Estimates, from a fitted model

For each compound: ML-estimated band gap energy [eV]; ML-estimated Debye θ [K]
BaLi2SiSe4 = 3.21 230
Sr0.9Sn0.1Se = 2.91 250
LiAl0.81In0.19S2 = 4.23 370
TaCuSe3 = 0.78 200
Na2CaTa2O7 = 4.05 460
BiLuO3 = 2.94 280
Cs2AgTbCl6 = 4.97 170
CoRbS2 = 1.19 240
Rb2In2SnSe6 = 1.98 150
EuAgO2 = 2.85 250
CrSe0.95O0.05Br = 1.29 210
K2.9Ti0.1P11 = 1.61 240
Mg0.97Mn0.03O (P63mc) = 6.01 890
Hf0.53Ti0.47Se2 = 0.33 210
Ag2GeSeO2 = 1.62 200
CdEr4Sb4Se = 0.65 220